Surrogate-model predictions

## Ra(100) [Im$\bar{3}$m] grown on LaAlO$_{3}$(01$\bar{1}$2) [R$\bar{3}$c]
ML-estimated r2SCAN+rVV10 results
remark: this method failed a lab check: work of separation
work per unit area to separate the interface into two free surfaces: 1.7 J m⁻²